Estimates for ideal, clean interfaces

Ni₂In₃(101̄0) on PrCd(100); ML-predicted r²SCAN+rVV10; work of separation: 2.6 J/m²
IrO₂(101) on Nb₂Se(001); ML-predicted r²SCAN+rVV10; work of separation: 2.3 J/m²